Estimated by a model fitted to DFT

estimated DFT-HSE06 predicts that Mn on Hf's site next to a vacancy of O in HfO2 [Pca21] has a binding energy (positive if they attract) (Mn_Hf(+1) + v_O(+2) → Mn_Hf–v_O(+3)) of 0.24 eV.